Machine-learning estimates, not calculations

{"compound": "Ca3SnO (110) (Pm-3m)/Nd2O2Se (01-11) (P-3m1) stack", "method": "estimated r2SCAN+rVV10", "interface separation energy [J/m²]": 0.8}
{"compound": "Fe3Al2Si4 (010) (Cmcm)/DyH2 (110) (Fm-3m) stack", "method": "estimated r2SCAN+rVV10", "interface separation energy [J/m²]": 2.3}
{"compound": "Pm-3m ScAl3(111) on Pmmn Cu3Al(001)", "method": "estimated r2SCAN+rVV10", "interface separation energy [J/m²]": 2.8}
{"compound": "TaNi2 (112) (I4/mmm)/TiW (100) (Fd-3m) [bcc (100)] stack", "method": "estimated r2SCAN+rVV10", "interface separation energy [J/m²]": 5.4}